ML-DFT (r2SCAN) predicts that La3SnN in Pm-3m has an intensity reflection coefficient at 550 nm of 41.6 %.
ML-DFT (r2SCAN) predicts that tetragonal TlPb2BiTe4 (thallium lead bismuth telluride) in P4/mmm has an intensity reflection coefficient at 550 nm of 67.4 %.
ML-DFT (r2SCAN) predicts that La6Tm3Sb2N6 in P63/mmc has an intensity reflection coefficient at 550 nm of 27.0 %.
ML-DFT (r2SCAN) predicts that tetragonal Pd3AgGe (palladium silver germanide) in P4/nmm has an intensity reflection coefficient at 550 nm of 57.0 %.
ML-DFT (r2SCAN) gives tetragonal Zr-Pd-Sn compound Zr8Pd3Sn in P4/mmm an intensity reflection coefficient at 550 nm of 59.3 %.
ML-DFT (r2SCAN) predicts that orthorhombic Ca-Rh-Al compound Ca4RhAl3 in Pmm2 has an intensity reflection coefficient at 550 nm of 56.3 %.
ML-DFT (r2SCAN) predicts that La8RuRh2Pt in P2/m has an intensity reflection coefficient at 550 nm of 47.9 %.
ML-DFT (r2SCAN) predicts that tetragonal Sc2Ni3CuGe4 (scandium nickel copper germanide) in P-4m2 has an intensity reflection coefficient at 550 nm of 46.8 %.
ML-r2SCAN+rVV10 gives BaSnSb2 in I4/mcm an intensity reflection coefficient at 550 nm of 47.1 %.
ML-DFT (r2SCAN) predicts that cubic Ba2CuNbS6 (barium copper niobium sulfide) in Fm-3m has an intensity reflection coefficient at 550 nm of 26.4 %.
ML-DFT (r2SCAN) predicts that rhombohedral Ir-Pt-Sn compound IrPt2Sn6 in R-3m has an intensity reflection coefficient at 550 nm of 53.5 %.
ML-DFT (r2SCAN) gives NbIr5Al4 in P4/mmm an intensity reflection coefficient at 550 nm of 47.5 %.
ML-DFT (r2SCAN) predicts that orthorhombic AlGa2Ir2TiZr3 in Amm2 has an intensity reflection coefficient at 550 nm of 54.0 %.
ML-DFT (r2SCAN) predicts that tetragonal In4Ga4Si (indium gallium silicide) in I4/mmm has an intensity reflection coefficient at 550 nm of 89.2 %.
ML-DFT (r2SCAN) predicts that monoclinic Cu-Ag-Ga compound CuAg8Ga2 in C2/m has an intensity reflection coefficient at 550 nm of 74.9 %.
ML-DFT (r2SCAN) gives tetragonal Ta-Mn compound Ta3Mn in I4/mcm an intensity reflection coefficient at 550 nm of 58.5 %.
ML-DFT (r2SCAN) predicts that tetragonal Ag7La21N15Sc7Th in P4mm has an intensity reflection coefficient at 550 nm of 38.5 %.
ML-DFT (r2SCAN) gives monoclinic Hf-Ni-Al compound Hf3Ni4Al2 in C2/m an intensity reflection coefficient at 550 nm of 51.2 %.
ML-DFT (r2SCAN) predicts that tetragonal Mg-Ir-Pd compound MgIrPd3 in I4mm has an intensity reflection coefficient at 550 nm of 66.1 %.
ML-DFT (r2SCAN) gives monoclinic Ca-Au-Al compound CaAuAl3 in P2_1/m an intensity reflection coefficient at 550 nm of 59.2 %.
ML-DFT (r2SCAN) predicts that tetragonal Cr4Fe3Ir3NNi in P-42m has an intensity reflection coefficient at 550 nm of 59.5 %.
ML-DFT (r2SCAN) gives monoclinic Ba-Zn-Ga compound Ba2ZnGa3 in Cm an intensity reflection coefficient at 550 nm of 54.8 %.
ML-DFT (r2SCAN) gives tetragonal Sr-Ni-Au compound SrNi2Au4 in I4/mmm an intensity reflection coefficient at 550 nm of 55.2 %.
ML-DFT (r2SCAN) predicts that orthorhombic BiGe2Pr6 in Immm has an intensity reflection coefficient at 550 nm of 47.5 %.